Estimates from a network trained on simulations for real and hypothetical materials.

When ThK₂Br₆ (space group P3) is calculated with ML-r2SCAN+rVV10, the electron effective mass m* is 30 mₑ.
When Sn₃Ga₄Se₆S₆ (space group P2₁/c) is calculated with ML-r²SCAN, the electron effective mass m* is 0.32 mₑ.
We ran ML-r2SCAN+rVV10 on O₁₂H₁₄N₂ (space group P2₁) and found that its electron effective mass m* is 10.6 mₑ.
When Sn₂PbK₂F₈ (space group R3̄m) is calculated with ML-r²SCAN, the electron effective mass m* is 0.95 mₑ.
We ran ML-r2SCAN+rVV10 on BeZnSe₂ (space group Pmn2₁) and found that its electron effective mass m* is 0.33 mₑ.
We ran ML-r²SCAN on IrU₃K₂O₁₂ (space group R3̄m) and found that its electron effective mass m* is 9.0 mₑ.
When In₄MgP₄Te (space group Imm2) is calculated with ML-r2SCAN+rVV10, the electron effective mass m* is 0.109 mₑ.
When CoLi₅F₈ (space group Cmmm) is calculated with ML-r2SCAN+U, the electron effective mass m* is 19.3 mₑ.
When P₃S₂OF₃ (space group R3̄) is calculated with ML-r2SCAN+rVV10, the electron effective mass m* is 1.90 mₑ.
We ran ML-r²SCAN on Pd₃SnNaRb₇F₂₄ (space group Iba2) and found that its electron effective mass m* is 6.8 mₑ.
When RbGdTe2 (space group R-3m) is calculated with ML-r2SCAN+rVV10, the electron effective mass m* is 0.60 mₑ.
When Cd5Zn7Se8S4 (space group P1) is calculated with ML-r2SCAN+rVV10, the electron effective mass m* is 0.149 mₑ.
We ran ML-r2SCAN+rVV10 on Sc₃Li₂RbO₆ (space group P6₃/mmc) and found that its electron effective mass m* is 1.21 mₑ.
When C₁₈H₉BO₃ (space group C2/c) is calculated with ML-r2SCAN+rVV10, the electron effective mass m* is 5.0 mₑ.
We ran ML-r²SCAN on HgCdRbCsH₃F₃ (space group I4₁md) and found that its electron effective mass m* is 0.55 mₑ.
When NaK₃Cs₂SbAs (space group P6̄m2) is calculated with ML-r2SCAN+rVV10, the electron effective mass m* is 0.178 mₑ.
When CdAl₂LaCsS₆ (space group Pmma) is calculated with ML-r2SCAN+rVV10, the electron effective mass m* is 0.63 mₑ.
We ran ML-r2SCAN+rVV10 on Ca₃Na₂I₈ (space group C2/m) and found that its electron effective mass m* is 0.81 mₑ.
When TlTh₄Na₆RbTe₁₂ (space group C2/m) is calculated with ML-r2SCAN+rVV10, the electron effective mass m* is 0.97 mₑ.
When Al₂ScLa₃O₉ (space group P3̄m1) is calculated with ML-r²SCAN, the electron effective mass m* is 0.77 mₑ.
We ran ML-r2SCAN+rVV10 on Pt(TeO4)2 (space group C2/m) and found that its electron effective mass m* is 0.65 mₑ.
When TiCaO₄ (space group Imm2) is calculated with ML-r²SCAN, the electron effective mass m* is 2.29 mₑ.
We ran ML-r2SCAN+rVV10 on BSbS2Br2 (space group I-4) and found that its electron effective mass m* is 1.02 mₑ.
When La4C3 (space group I-43d) is calculated with ML-r²SCAN, the electron effective mass m* is 0.42 mₑ.
When Zn3Y7O13Cl (space group R3c) is calculated with ML-r²SCAN, the electron effective mass m* is 0.54 mₑ.
We ran ML-r2SCAN+U on TlMn₄O₄F₈ (space group P1̄) and found that its electron effective mass m* is 2.28 mₑ.
When MnScPO₆ (space group P3̄1c) is calculated with ML-r2SCAN+U, the electron effective mass m* is 6.0 mₑ.
We ran ML-r2SCAN+rVV10 on C₁₂H₁₈MoS₆ (space group P1̄) and found that its electron effective mass m* is 5.6 mₑ.
We ran ML-r²SCAN on AlZn₂SiPSe₄ (space group C222₁) and found that its electron effective mass m* is 0.40 mₑ.
When PbHClF2 (space group R3m) is calculated with ML-r²SCAN, the electron effective mass m* is 0.64 mₑ.
When Bi₂Ca₄Te (space group I4̄2d) is calculated with ML-r2SCAN+rVV10, the electron effective mass m* is 1.46 mₑ.
When Bi2PbO4 (space group Pnma) is calculated with ML-r2SCAN+rVV10, the electron effective mass m* is 0.56 mₑ.